Estimates, from a fitted model

Columns: ML-estimated Debye temperature [K]; ML-estimated total thermal conductivity [W m⁻¹ K⁻¹]; ML-estimated polycrystalline bulk modulus [GPa]; ML-estimated atomic volume Ω [Å³/atom]
La4TaMg (F-43m) 160 1.21 41 31.5
Ce3Pt7 210 8.1 150 19.50
GeMo3Se3 235 1.75 47 20.5
Co2MoSn 328 19.9 200 13.93
Co4Ge5Pr3Ta3 323 5.7 120 17.70
EuZn1.25Ho0.75Ge2 270 6.7 60 21.9
Gd2Ni6Si 315 15.2 130 14.33
Pd6Ta 314 33.3 210 14.82
Br2Na7O3 345 2.67 35 18.53
GaSr2 181 0.99 24 37.7
AsMo2Se4 (Cc, No. 9) 243 5.5 46 21.1
BFe3Tb 381 9.3 140 13.17
Ge8Pd5 277 24.4 120 16.78
BiORu (F-43m, No. 216) 294 4.22 150 16.08
ZrBi0.14In1.26S0.5 246 4.23 90 21.6
HoCu4Au 269 27.3 130 14.75
Nd0.99Sm0.01InPO0.85 291 2.96 80 20.7
As7Fe2Mn2 (Fd-3m, No. 227) 376 3.54 90 16.35
Co5Gd3O12 (Ia-3d, No. 230) 493 6.1 180 11.13
Hg3Pb2Te2 112 1.23 32 29.5
Li0.27Ag0.03TaS2 254 2.58 80 18.56
SmAlAg0.05Au0.95 244 10.2 90 21.3
Sn0.0999Fe1.0101Se 211 2.50 35 19.41
SmH12Br3O6 258 1.15 23 12.32